These calculated values have been blurred a little, so none is exact

Q: What does approximate HSE06 give for Ca at a site normally held by Y and the V_Y defect side by side in cubic Y2O3 in Ia-3 (remark: Ca_Y–v_Y(+2) can rearrange into a lower defect; the host may rearrange around Ca_Y–v_Y(+2); the host may rearrange around Ca_Y–v_Y(+1))?
A: The depth of the +2/+1 level below the CBM is 5.43 eV.

Q: What does approximate HSE06 give for a vacancy on the O site beside Na at a Zn site in wurtzite ZnO in P63mc?
A: The energy of the +1/-1 transition below the conduction band bottom is 0.11 eV.

Q: What does approximate HSE06 give for La on the Zr site next to a W_Hf substitution in Hf0.5Zr0.5O2 in hafnia's polar orthorhombic form, with Hf and Zr in alternate (001) planes (remark: some electrons of La_Zr–W_Hf(-4) may be the host's own)?
A: The E_C − ε(-3/-4) is 0.66 eV.

Q: What does approximate HSE06 give for N on O's site next to Si on Sc's site in cubic Sc2O3?
A: The charge transition level (+5/+4) below the conduction band minimum is 5.14 eV.

Q: What does approximate HSE06 give for As on Ge's site next to C on Ge's site in α-Ge?
A: The CBM-referenced depth of ε(+1/0) is 0.22 eV.

Q: What does approximate HSE06 give for the nearest-neighbour pair of an empty Sr lattice site and one F atom in place of a host O atom in antiferrodistortive SrTiO3 (remark: sensitive to the host's soft mode; the perfect host can distort, which the reference lacks; the host may rearrange around F_O–v_Sr(+2); a lower state of F_O–v_Sr(+2) may be missing)?
A: The transition level below conduction band (+2/-1) is 2.73 eV.

Q: What does approximate HSE06 give for Ca at a Ga site in α-GaN?
A: The E_C − ε(0/-1) is 2.85 eV.

Task: estimate the approximate HSE06 result for Ti on the Hf site next to a vacancy on the O site in o-HfO2 in Pca21.
Answer: transition level below conduction band (-2/-4) 0.71 eV